Values estimated by a neural network for materials that may not exist (not first-principles results).

## Be3Ru on amorphous ZrO2
ML-r2SCAN results
remark: a learned potential made the glass
unrelaxed W$_{ad}$: 3.55 J m⁻²